La2InSi2 (space group P4/mbm)
functional: ML-r2SCAN meta-GGA
ρ0λ along the best axis: 23 ×10⁻¹⁶ Ω m²